Calculated results with some random noise added

Si (space group Fd-3m), C migration by the vacancy mechanism, diamond-cubic, on Si's site, paired with a vacancy of Si, charge -1, unpaired electrons: 1 / approximate r2SCAN / long-range migration barrier (in all three dimensions): 2.91 eV
SiC (space group F-43m), vacancy-mediated Sb diffusion, 3C, on Si's site, paired with a vacancy of Si, charge 0, unpaired electrons: 1 / approximate r2SCAN / migration enthalpy (in all three dimensions): 4.86 eV
HfZrO4 (space group Pc), Be_int carrying total charge +2, ordered ferroelectric / approximate HSE06 / activation energy for migration (along [1 0 0]): 0.87 eV
GeO2, Br interstitial with charge +1, α-quartz / approximate HSE06 / long-range migration barrier (along [0 0 1]): 0.79 eV